Estimated by a model fitted to DFT

When Cd(0001) on a VN(110) (rock salt structure) substrate is calculated with ML-r2SCAN+rVV10 (remark: this method has passed no lab check, and failed one on pairs that react), the work of separation W_sep is 1.5 J/m^2. When the Td-WTe₂(001)/L21 Co₂MnSn(111) interface is calculated with ML-r2SCAN+rVV10, the work of separation W_sep is 1.6 J/m^2. We ran ML-r2SCAN+rVV10 on the orthorhombic Ni₂Ge(001)/tetragonal TiH₂(101) interface and found that its work of separation W_sep is 2.9 J/m^2. We ran ML-r2SCAN+rVV10 on the hexagonal Zr₅Al₃C(10-10)/tetragonal AlInP₂(100) [zincblende (110)] interface (remark: this method failed a lab check: work of separation) and found that its work of separation W_sep is 2 J/m^2. When P63/mmc InGaO3(11-20) on Fm-3m LiI(100) is calculated with ML-r2SCAN+rVV10, the work of separation W_sep is 1.1 J/m^2. We ran ML-r2SCAN+rVV10 on Im-3m Nb(100) on Fm-3m NaBr(110) (remark: this method failed a lab check: work of separation) and found that its work of separation W_sep is 0.7 J/m^2. When the L12 NbRh₃(110)/C40 NbGe₂(10-10) interface is calculated with ML-r2SCAN+rVV10, the work of separation W_sep is 4.4 J/m^2. We ran ML-r2SCAN+rVV10 on the trigonal Mg₃Nb₆O₁₁(0001)/hexagonal Ba₄Ta₂O₉(0001) interface and found that its work of separation W_sep is 1.6 J/m^2. We ran ML-r2SCAN+rVV10 on Pm-3m LaSn3(111) on P3121 Se(10-10) (remark: this method failed a lab check: work of separation) and found that its work of separation W_sep is 0.9 J/m^2. When Pm-3m AuZn(100) on Pnma TiSi(110) is calculated with ML-r2SCAN+rVV10, the work of separation W_sep is 2.3 J/m^2. We ran ML-r2SCAN+rVV10 on the orthorhombic RuSb₂(010)/zinc-blende ZnTe(110) interface and found that its work of separation W_sep is 1 J/m^2. We ran ML-r2SCAN+rVV10 on the cubic RuAl(111)/hexagonal Dy(0001) interface and found that its work of separation W_sep is 4.2 J/m^2. When the cubic CoSi₂(110)/orthorhombic GdAlO₃(100) interface is calculated with ML-r2SCAN+rVV10 (remark: this method failed a lab check: work of separation), the work of separation W_sep is 1.7 J/m^2. We ran ML-r2SCAN+rVV10 on the cubic LaPt₂(110)/D03 LaMg₃(110) interface and found that its work of separation W_sep is 2.7 J/m^2. When the tetragonal NbP(101)/tetragonal Ba₃SiO₅(112) interface is calculated with ML-r2SCAN+rVV10 (remark: this method failed a lab check: work of separation), the work of separation W_sep is 0.8 J/m^2. When the rhombohedral Zr₃O(0001)/tetragonal MoO₂(100) interface is calculated with ML-r2SCAN+rVV10, the work of separation W_sep is 4.1 J/m^2. When the α-MoB(001)/orthorhombic Cu₃Sn(001) interface is calculated with ML-r2SCAN+rVV10, the work of separation W_sep is 2.6 J/m^2. When the tetragonal Ta₂Se(001)/hexagonal Ti(0001) interface is calculated with ML-r2SCAN+rVV10, the work of separation W_sep is 2 J/m^2. We ran ML-r2SCAN+rVV10 on P-6m2 MoP(10-11) on Immm CsS(011) (remark: this method failed a lab check: work of separation) and found that its work of separation W_sep is 0.7 J/m^2. When the tetragonal Mn₂Au(110)/β-Zr₂N₂S(0001) interface is calculated with ML-r2SCAN+rVV10 (remark: this method failed a lab check: work of separation), the work of separation W_sep is 1.8 J/m^2. When the delafossite PtCoO₂(11-20)/trigonal BiPO₄(10-10) interface is calculated with ML-r2SCAN+rVV10 (remark: this method failed a lab check: work of separation), the work of separation W_sep is 1.1 J/m^2. When Be(0001) on a HfO₂(001) (tetragonal zirconia structure) substrate is calculated with ML-r2SCAN+rVV10 (remark: this method failed a lab check: a work of adhesion's change between two substrates), the work of separation W_sep is 0.9 J/m^2. When the fcc Au(110)/cubic TbNiSb(100) interface is calculated with ML-r2SCAN+rVV10 (remark: this method failed a lab check: work of separation), the work of separation W_sep is 2.3 J/m^2. We ran ML-r2SCAN+rVV10 on the cubic RuAl(110)/cubic ScAs(100) interface and found that its work of separation W_sep is 2.5 J/m^2.